| Crystal | Symmetry | Method | Remark | Result |
|---|---|---|---|---|
| La4Mg15Ag15Sb5Pt | I-42d | ML-r2SCAN+rVV10 | - | cohesive energy 3.21 eV/atom |
| TiO(NO3)2 | Cmc21 | ML-r2SCAN+U+rVV10 | - | tensile modulus 32.6 GPa |
| BaAg2SnS4 | I222 | ML-r²SCAN | - | maximum e33 over all directions 0.06 C m⁻² |
| Sr4Y8Mg4Zn2Cu7 | P4/m | ML-r²SCAN | - | TD 221 K |
| LaH3F6 | R3m | ML-r2SCAN shifted to the HSE06 gap | - | ordinary-ray index of refraction at a wavelength of 589 nm 1.41 |
| Ce2PtO2S2 | C2/m | ML-r2SCAN shifted to the HSE06 gap | - | νd 7.8 |
| ZnInN | I4/mmm | ML-r²SCAN | - | magnetization M 0.000 Bohr magnetons per atom |
| UMg2 | Imma | ML-r²SCAN | - | lowest plasmon energy 12.2 eV |
| Ba3Sn6Te4Pd3Au10 | I4mm | ML-r²SCAN | - | tensile modulus 52 GPa |
| AgSn2Te4 | R-3m | ML-r2SCAN+rVV10 | - | wavelength at the reflectance minimum 543 nm |
| V4Mn5Zn | P4/mmm | ML-r²SCAN | - | optical reflectivity R at 450 nm 49.9 % |
| Ni3Ru2Pt | P4/mmm | ML-r²SCAN | - | resistivity–mean free path product (ρλ) 7.1 ×10⁻¹⁶ Ω m² |
| Hf-ended SrHfO3(010) covered by Cu3Au(111) | - | ML-r2SCAN+rVV10 | this method failed a lab check | wetting angle θ 107 degrees |
| La5Se | Cmmm | ML-r²SCAN | - | ρλ product along the least favorable axis 27.1 ×10⁻¹⁶ Ω m² |
| Li4Pr2ScAlO8 | R-3c | ML-r²SCAN | - | ab-plane hole mass 2.03 m0 |
| La2Rh2Si | Amm2 | ML-r²SCAN | - | optical reflectivity R at 633 nm 53.6 % |